Surrogate-model predictions for real and hypothetical materials:

crystal	theory	remark	reversible work per unit area to separate the interface into two free surfaces [J/m²]
Ag(111)/α-cristobalite-type SiO₂(111)	ML-r²SCAN+rVV10	this method failed a lab check	0.56
Ir(111) on Mo2N(001) (anti-anatase structure)	ML-r²SCAN+rVV10	this method failed a lab check	4.25
Cd(0001)/HfSiO₄(100)	ML-r²SCAN+rVV10	this method failed a lab check	0.50
W(110)/graphite-type C(0001)	ML-r²SCAN+rVV10	this method failed a lab check	0.83
Pt(001)/NiSi(210)	ML-r²SCAN+rVV10	this method failed a lab check	4.45
Re(0001)/MoSi₂(101)	ML-r²SCAN+rVV10	this method failed a lab check	4.53
Mo(110) on MgGa2O4(001) (spinel structure)	ML-r²SCAN+rVV10	this method failed a lab check	1.35
Sc(0001) on Al-ended LiAlO2(101) (γ-LiAlO2 structure)	ML-r²SCAN+rVV10	this method failed a lab check	2.56